Machine-learning estimates, not calculations

With ML-hybrid DFT (HSE06), we obtain for interstitial N next to interstitial N in monoclinic HfO2 [P21/c] (remark: shallow levels aren't counted) a transition level (-2/-4) above Ev of 4.1 eV. Calculations on a complex of H replacing Si and As replacing Si (H_Si–As_Si) in 4H-SiC with ML-hybrid DFT (HSE06) (remark: shallow levels aren't counted) yield a double acceptor level (-1/-2) above Ev of 2.2 eV.